# Values estimated by a neural network for possibly hypothetical materials

compound & space group & case & theory & isochoric heat capacity [MJ/(m³ K)] \\
\hline
Mg4GeSi & P4/mmm, tetragonal & at 300 K & ML-r2SCAN & 1.8 \\